crystal; method; remark; conduction band discontinuity (insulator relative to the semiconductor) [eV]
a-Dy0.8Ta0.2O1.7 on a Ge substrate; ML-r2SCAN with hybrid band edges; "a learned potential made the glass; this method failed a lab check; 4f levels left out"; 2.57
a-Y0.8Ta0.2O1.7 on a Ga2AsP substrate; ML-r2SCAN with hybrid band edges; "a learned potential made the glass; this method failed a lab check"; 1.43
a-Si0.9In0.1O1.95 on a GaN substrate; ML-r2SCAN with hybrid band edges; "a learned potential made the glass; this method failed a lab check"; 2.45
a-Y0.6Ti0.4O1.7 on a Ge substrate; ML-r2SCAN with hybrid band edges; "a learned potential made the glass; this method failed a lab check"; 2.06